## amorphous Y₃₃Nb₁₀B₅₇ (ρ = 2.219 g/cm³)
ML-r²SCAN+rVV10 results
remark: a learned potential made the glass
Young's modulus (Y): 125 GPa

## amorphous Si₀.₈₆Al₀.₁₄O₀.₅₆N₀.₉₁₃
ML-r²SCAN+rVV10 results
remark: a learned potential made the glass
Young's modulus (Y): 193 GPa

## amorphous Zn75W13In7Ge5 oxide
ML-r²SCAN+rVV10 results
remark: a learned potential made the glass
Young's modulus (Y): 82 GPa

## amorphous Co68Hf11Zr21
ML-r2SCAN results
remark: a learned potential made the glass; the modulus is about 15% above a fully relaxed glass's
Young's modulus (Y): 123 GPa

## amorphous 58.3SiO₂·19.8ZrO₂·17.7SrO·4.2Al₂O₃
ML-r²SCAN+rVV10 results
remark: a learned potential made the glass
Young's modulus (Y): 74 GPa

## amorphous Si18In82
ML-r²SCAN+rVV10 results
remark: a learned potential made the glass
Young's modulus (Y): 42 GPa

## amorphous 82.4GeO₂·12.4Ga₂O₃·5.3Al₂O₃
ML-r²SCAN+rVV10 results
remark: a learned potential made the glass
Young's modulus (Y): 58 GPa

## amorphous Ba41Cu37B22 oxynitride with 11% N
ML-r²SCAN+rVV10 results
remark: a learned potential made the glass
Young's modulus (Y): 42 GPa